Rough figures, taken from calculations and perturbed at random.

Method: approximate DFT-r2SCAN; property: binding energy of the solute-vacancy pair (positive when bound); structure: Cr migration by the vacancy mechanism in Cu (Fm-3m, fcc, on Cu's site, paired with a vacancy of Cu); value: 0.0 eV.
In the case of migration of the Sn_Al–v_Al pair in Al, the binding energy of the solute-vacancy pair (positive when bound) from approximate DFT-r2SCAN is about 0.28 eV.
As for Ni migration by the vacancy mechanism in Ag (Fm-3m, fcc, on Ag's site, paired with a vacancy of Ag), the binding energy of the solute-vacancy pair (positive when bound) with approximate DFT-r2SCAN comes out at 0.02 eV.
When migration of the Ag_Ta–v_Ta pair in bcc Ta is treated with approximate DFT-r2SCAN, the binding energy of the solute-vacancy pair (positive when bound) is 0.28 eV.
The predicted binding energy of the solute-vacancy pair (positive when bound) for migration of the Au_Pt–v_Pt pair in Pt, using approximate DFT-r2SCAN, is 0.0 eV.
The binding energy of the solute-vacancy pair (positive when bound) for migration of the W_Rh–v_Rh pair in Rh, according to approximate DFT-r2SCAN, is 0.00 eV.
When migration of the Ni_Ti–v_Ti pair in hcp Ti is treated with approximate DFT-r2SCAN, the binding energy of the solute-vacancy pair (positive when bound) is about 0.1 eV.
